Estimated by a model fitted to DFT

1. anatase O2Ti in I4_1/amd, tetragonal, zirconium–nitrogen defect pair (Zr_Ti–N_O): ML-DFT-HSE06 binding energy for N_O′ + Zr_Ti^× ⇌ (N_O-Zr_Ti)′ (isolated defects minus complex) -0.21 eV
2. cubic AsB in F-43m, cubic, hafnium–arsenic defect pair (Hf_B–As_B): ML-predicted DFT-HSE06 (remark: shallow levels aren't counted) donor ionization energy (+1/0) 0.02 eV
3. wurtzite GaN, yttrium–germanium defect pair (Y_Ga–Ge_Ga): ML-DFT-HSE06 binding energy for Fermi level at the conduction band minimum (isolated defects minus complex) 0.06 eV
4. monoclinic ordered Hf0.5Zr0.5O2 in Pc, monoclinic, lithium–hydrogen defect pair (Li_i–H_i), an ordered alloy: ML-predicted DFT-HSE06 binding energy for Fermi level at the host's own trapped hole's level (isolated defects minus complex) -0.09 eV
5. LaAlO3 in R-3c, Br migration by the interstitial mechanism, rhombohedral, charge +1: ML-estimated DFT-r2SCAN migration barrier 1.5 eV
6. 4H-SiC in P63mc, Ge on Si's site next to vanadium (V, which isn't a vacancy) on C's site: ML-DFT-HSE06 binding energy for Ge_Si^× + vanadium_C^•• ⇌ (Ge_Si-vanadium_C)^•• (isolated defects minus complex) 0.21 eV
7. ferroelectric orthorhombic HfO2, zirconium–beryllium defect pair (Zr_Hf–Be_Hf): ML-predicted DFT-HSE06 binding energy for Be_Hf^• + Zr_Hf^× ⇌ (Be_Hf-Zr_Hf)^• (isolated defects minus complex) 0.18 eV
8. β-N4Si3, calcium–barium defect pair (Ca_Si–Ba_Si): ML-predicted DFT-HSE06 (remark: shallow levels aren't counted) (-1/-2) charge transition level above the VBM 2.16 eV
9. α-quartz GeO2, cobalt–carbon defect pair (Co_i–C_O): ML-predicted DFT-HSE06 (remark: shallow levels aren't counted) acceptor ionization energy (0/-1) 4.24 eV
10. wurtzite AlN in P6_3mc, hexagonal, zirconium–iron defect pair (Zr_Al–Fe_Al): ML-predicted DFT-HSE06 (remark: shallow levels aren't counted) (+1/0) charge transition level above the VBM 2.61 eV
11. cubic GaP, nitrogen–carbon defect pair (N_i–C_i): estimated DFT-HSE06 binding energy for C_i^× + N_i′ ⇌ (C_i-N_i)′ (isolated defects minus complex) 2.05 eV
12. wurtzite ZnO in P63mc, substitutional B impurity at the Zn site paired with a substitutional Sn impurity at the Zn site: surrogate DFT-HSE06 binding energy for B_Zn^• + Sn_Zn^•• ⇌ (B_Zn-Sn_Zn)^••• (isolated defects minus complex) -0.62 eV
13. ceria (CeO2) in Fm-3m, Na on Ce's site next to interstitial Be: estimated DFT-HSE06 (remark: shallow levels aren't counted) (+1/0) charge transition level above the VBM 0.97 eV
14. rutile O2Sn, diffusion of interstitial copper, q = +3: ML-predicted DFT-HSE06 migration barrier 0.49 eV
15. monoclinic GaInO4Zn in P2/m, monoclinic, strontium–hafnium defect pair (Sr_Ga–Hf_In), an ordered alloy: ML-DFT-HSE06 (remark: shallow levels aren't counted) (+1/0) charge transition level above the VBM 0.48 eV
16. diamond-cubic Si, silicon-vacancy-assisted migration of silicon-site tin, q = +1: ML-DFT-r2SCAN migration barrier 1.62 eV
17. cubic O3Y2, phosphorus–molybdenum defect pair (P_O–Mo_Y): surrogate DFT-HSE06 (remark: shallow levels aren't counted) (+4/+2) charge transition level above the VBM 1.8 eV
18. CoSi2 in Fm-3m, Zr migration by the vacancy mechanism, fluorite-type, on Si's site, paired with a vacancy of Si: estimated DFT-r2SCAN migration barrier 2.06 eV
19. Ga2O3 in C2/m, Ni migration by the vacancy mechanism, β-phase, on Ga's site, paired with a vacancy of Ga, charge +4: estimated DFT-r2SCAN migration barrier 2.83 eV
20. 2H-Se2W, lithium–rhenium defect pair (Li_i–Re_W): surrogate DFT-HSE06 (remark: shallow levels aren't counted) (+1/0) charge transition level above the VBM 0.91 eV
21. rhombohedral FOY, diffusion of interstitial gold, q = +1: ML-DFT-HSE06 migration barrier 1.38 eV
22. alpha-quartz O2Si in P3_221, trigonal, nitrogen–germanium defect pair (N_i–Ge_Si): estimated DFT-HSE06 binding energy for neutral defects (isolated defects minus complex) 0.12 eV
23. α-OSn, sodium–carbon defect pair (Na_Sn–C_O): estimated DFT-HSE06 (remark: shallow levels aren't counted) (+5/+4) charge transition level below the CBM 0.31 eV
24. cubic diamond (C), iron–silicon defect pair (Fe_i–Si_C): ML-DFT-HSE06 binding energy for Fermi level in the middle of the gap (isolated defects minus complex) 0.13 eV